Estimated by a model fitted to DFT

Crystal & Symmetry & Case & Method & Remark & Result \\
\hline
HfZrO$_4$ & Pc, #7 & Mn$_\text{Hf}$-Zn$_\text{Hf}$, ordered mixed crystal & ML-predicted HSE06 & shallow levels aren't counted & double donor level (2+/+) above E$_v$ 0.49 eV \\
corundum (Al$_2$O$_3$) & - & P$_\text{O}$-O$_\text{i}$ & ML-estimated HSE06 & shallow levels aren't counted & donor level (+/0) above E$_v$ 3.55 eV \\
ferroelectric orthorhombic HfO$_2$ & - & Al$_\text{Hf}$-P$_\text{O}$ & ML-predicted HSE06 & shallow levels aren't counted & transition level (2+/0) above E$_v$ 2.95 eV \\
cubic Sc$_2$O$_3$ & - & In$_\text{Sc}$-N$_\text{O}$ & ML-predicted HSE06 & shallow levels aren't counted & transition level (4+/2+) above E$_v$ 1.27 eV \\
monoclinic ZrO$_2$ & P2$_1$/c, #14 & B$_\text{Zr}$-Sr$_\text{Zr}$ & surrogate HSE06 & shallow levels aren't counted & acceptor level (0/−) above E$_v$ 0.92 eV \\
alpha-SnO & P4/nmm, #129 & Al$_\text{Sn}$-F$_\text{i}$ & estimated HSE06 & shallow levels aren't counted & acceptor level (0/−) above E$_v$ 0.56 eV \\
2H-WSe$_2$ & P6$_3$/mmc, #194 & La$_\text{W}$-Mo$_\text{W}$ & ML-predicted HSE06 & shallow levels aren't counted & double acceptor level (−/2−) above E$_v$ 1.01 eV \\
wurtzite ZnO & P6$_3$mc, #186 & Mg$_\text{Zn}$-Re$_\text{Zn}$ & ML-estimated HSE06 & shallow levels aren't counted & double donor level (2+/+) above E$_v$ 1.95 eV \\
cubic Y2O3 & Ia-3 & Al on Y's site next to Sr on Y's site & surrogate HSE06 & shallow levels aren't counted & acceptor level (0/−) above E$_v$ 1.19 eV \\
beta-Ga2O3 & C2/m & Ba on Ga's site next to Cl on O's site & surrogate HSE06 & shallow levels aren't counted & double donor level (2+/+) above E$_v$ 0.72 eV \\
zinc blende InP & F$\bar{4}$3m, #216 & La$_\text{In}$-V$_\text{P}$ & estimated HSE06 & shallow levels aren't counted & transition level (+/−) above E$_v$ 1.08 eV \\
wurtzite GaN & P6$_3$mc, #186 & Cd$_\text{Ga}$-Cl$_\text{i}$ & ML-estimated HSE06 & shallow levels aren't counted & double acceptor level (−/2−) above E$_v$ 3.01 eV \\
ceria (CeO2) & Fm-3m & I on O's site next to Y on Ce's site & estimated HSE06 & shallow levels aren't counted & transition level (6+/4+) above E$_v$ 0.24 eV \\
rutile GeO$_2$ & - & Se$_\text{O}$-F$_\text{i}$ & surrogate HSE06 & shallow levels aren't counted & transition level (+/−) above E$_v$ 1.63 eV \\
diamond (C) & - & Be$_\text{C}$-Se$_\text{C}$ & ML-HSE06 & shallow levels aren't counted & acceptor level (0/−) above E$_v$ 4.44 eV \\
bixbyite In$_2$O$_3$ & - & Li$_\text{In}$-Zr$_\text{In}$ & ML-HSE06 & shallow levels aren't counted & donor level (+/0) above E$_v$ 0.61 eV \\